A fitted model's guesses for real and hypothetical materials.

With ML-DFT-r2SCAN, we obtain for Ac3Zn4B3SO12 (P-1) (at 300 K) a κ_L (isotopically pure) of 1.61 W/m·K.

With ML-DFT-r2SCAN, we obtain for Ag2ZnSnSeS3 (P1) (temperature: 300) an average LTC at room temperature excluding isotope scattering, from r2SCAN Boltzmann transport calculations of 0.68 W/m·K.

Calculations on HfGa2O5 (Imm2) (calculated at 300 K) with ML-DFT-r2SCAN yield a κ_L (isotopically pure) of 10.0 W/m·K.

Calculations on AlBi3O6 (Cmc21) (calculated at 300 K) with ML-DFT-r2SCAN yield a κ_L (isotopically pure) of 1.26 W/m·K.